According to ML-r2SCAN with HSE06 band edges, the point defect V_{S} in Na2CdS2 in Ibam (remark: further charges may be stable) has a (1+/0) level relative to the valence band maximum of 1.36 eV.

According to ML-HSE06, the point defect B_{Sn} in CaSn2Se3 in Immm (remark: further charges may be stable) has a (1+/0) level relative to the valence band maximum of 0.29 eV.

At the ML-r2SCAN with HSE06 band edges level, interstitial Li in LiAl2RuH7 in P63/mmc (remark: further charges may be stable) shows a (1+/0) level relative to the valence band maximum of 3.41 eV.

According to ML-HSE06, the point defect As_{i} in CdInAsS in R3m (remark: further charges may be stable) has a (1+/0) level relative to the valence band maximum of 0.66 eV.

At the ML-HSE06 level, Ag on Ti's site in Ti3GeO8 in C222 (remark: further charges may be stable) shows a (1+/0) level relative to the valence band maximum of 0.61 eV.

At the ML-r2SCAN with HSE06 band edges level, the point defect Nb_{W} in BaWO4-II (remark: further charges may be stable) shows a (1+/0) level relative to the valence band maximum of 1.21 eV.

According to ML-HSE06, La on Ba's site in BaMoO4 in I41/a (remark: further charges may be stable) has a (1+/0) level relative to the valence band maximum of 4.56 eV.

At the ML-DD-RSH-CAM level, Br on O's site in MgCO3 in R-3c (remark: further charges may be stable) shows a (1+/0) level relative to the valence band maximum of 6.64 eV.

According to ML-r2SCAN+rVV10 with HSE06 band edges, the point defect Mn_{Sc} in Sc2GeSe4 in C2/m (remark: further charges may be stable) has a (1+/0) level relative to the valence band maximum of 0.08 eV.

According to ML-r2SCAN+rVV10 with HSE06 band edges, the point defect Sc_{Mg} in ordered Mg0.4Cd0.6Se in I-4m2 (remark: further charges may be stable) has a (1+/0) level relative to the valence band maximum of 2.20 eV.

At the ML-r2SCAN with HSE06 band edges level, F on O's site in CaPtP2O7 in Imma (remark: further charges may be stable) shows a (1+/0) level relative to the valence band maximum of 1.15 eV.

According to ML-DD-RSH-CAM, Hf on N's site in La3Hf2O4N3 in Imm2 (remark: further charges may be stable) has a (1+/0) level relative to the valence band maximum of 2.88 eV.

At the ML-r2SCAN with HSE06 band edges level, Ca on Ti's site in TiO2 in Pbcn (remark: further charges may be stable) shows a (1+/0) level relative to the valence band maximum of 0.77 eV.

At the ML-r2SCAN with HSE06 band edges level, In on Zn's site in CuZn2GaSe4 in I-42m (remark: further charges may be stable) shows a (1+/0) level relative to the valence band maximum of 1.77 eV.

According to ML-HSE06, N on O's site in LaRhO3 in Pnma (remark: further charges may be stable) has a (1+/0) level relative to the valence band maximum of 0.39 eV.

At the ML-DD-RSH-CAM level, the point defect V_{O} in RbTbO2 in R-3m (remark: further charges may be stable; 4f levels left out) shows a (1+/0) level relative to the valence band maximum of 5.36 eV.